Estimates, from a fitted model

# ML-estimated band gap energy [eV]
Zr2ZnH4O7 4.9
In2HgTe1.6S2.4 (space group I-4, No. 82) 1.6
Cs2InAgI0.3Cl5.7 (space group Fm-3m, No. 225) 3.2
Cs2SnI3.05Cl2.95 1.9
CaHo2Te4 1.5
Os0.94Mo0.06AsO 1.3
lithium silver aluminum selenide Li0.05Ag0.95AlSe2 2.6
Yb2O2Se0.97S0.03 2.5
Ba6Ag4SnGe4Se17 1.8
strontium palladium iron oxide Sr2Pd0.9Fe0.1O3 1.4
CuH2Se2 1.8
KLa0.4Pr0.6SiS4 3.5
aluminum indium arsenide Al0.14In0.86As 0.69
gadolinium cobalt oxide GdCoO3 1.3
SbSn2S2Br3 (space group Cmcm) 1.9
sodium indium chromium oxide NaIn0.92Cr0.08O2 3.2